Estimates for ideal, clean interfaces

{"formula": "Fd-3m YNi2(111) on P3112 V6C5(0001)", "xc": "ML-predicted r²SCAN+rVV10", "interfacial work of separation [J/m^2]": 4.25}
{"formula": "P4/mmm TaRu(110) on R-3m Sr2NI(11-20)", "xc": "ML-predicted r²SCAN+rVV10", "remark": "this method failed a lab check: work of separation", "interfacial work of separation [J/m^2]": 1.73}
{"formula": "P63/mmc ruthenium (0001) grown on P6222 tantalum digermanide (10-11)", "xc": "ML-predicted r²SCAN+rVV10", "interfacial work of separation [J/m^2]": 4.03}
{"formula": "I4/mcm dihafnium silicide (211) grown on R-3m copper gallium oxide (01-12)", "xc": "ML-predicted r²SCAN+rVV10", "remark": "this method failed a lab check: work of separation", "interfacial work of separation [J/m^2]": 2.13}
{"formula": "W(110) on HfSiO4(101) (zircon structure)", "xc": "ML-predicted r²SCAN+rVV10", "remark": "this method failed a lab check: a work of adhesion's change between two substrates", "interfacial work of separation [J/m^2]": 1.67}
{"formula": "platinum (111) in contact with yttrium tantalate (−111)", "xc": "ML-predicted r²SCAN+rVV10", "remark": "this method failed a lab check: a work of adhesion's change between two substrates", "interfacial work of separation [J/m^2]": 1.07}
{"formula": "P-6m2 tungsten carbide (10-10) grown on Pnma yttrium orthoaluminate (100)", "xc": "ML-predicted r²SCAN+rVV10", "remark": "this method failed a lab check: work of separation", "interfacial work of separation [J/m^2]": 1.32}
{"formula": "I4/mcm Mo5Ge3(110) on P21/m TaSe3(001)", "xc": "ML-predicted r²SCAN+rVV10", "interfacial work of separation [J/m^2]": 2.05}
{"formula": "Pm-3n Nb3Te(100) on Pm-3m BaSnO3(100)", "xc": "ML-predicted r²SCAN+rVV10", "remark": "this method failed a lab check: work of separation", "interfacial work of separation [J/m^2]": 3.04}
{"formula": "I41md TaP(001) on F-43m GaN(100)", "xc": "ML-predicted r²SCAN+rVV10", "remark": "this method failed a lab check: work of separation", "interfacial work of separation [J/m^2]": 6.18}
{"formula": "P4132 Nb3Al2C(110) on Fm-3m Ag(111)", "xc": "ML-predicted r²SCAN+rVV10", "interfacial work of separation [J/m^2]": 2.58}
{"formula": "P-6m2 tantalum nitride (10-10) grown on P21/m molybdenum ditelluride (001)", "xc": "ML-predicted r²SCAN+rVV10", "interfacial work of separation [J/m^2]": 0.46}